The room-temperature ML-estimated electrical resistivity of Zr2IrS is 123 μΩ cm.